Estimates, from a fitted model

Columns: ML-estimated linear thermal expansion coefficient [10⁻⁶/K]; ML-estimated bulk modulus [GPa]; ML-estimated volume per atom V₀ [Å^3]; ML-estimated characteristic Debye temperature [K]; ML-estimated energy of formation [eV/atom]
P-3m1 Br0.72CaI1.28 28.1 14.4 37.9 144 -2.0
LaCr0.7Mg0.3O3 9.3 166 11.89 492 -3.2
Ga4ZnSrO8 6.5 101 13.55 385 -2.4
MnIrO4 4.8 268 10.02 507 -1.3
LaCr0.6Mg0.4O3 9.9 151 11.85 470 -3.2
InFe 16.2 84 17.48 284 0.02
Mn3SrCa4O10 11.8 134 12.07 517 -2.8
Cd2SO3F2 15.7 46.1 14.10 248 -1.8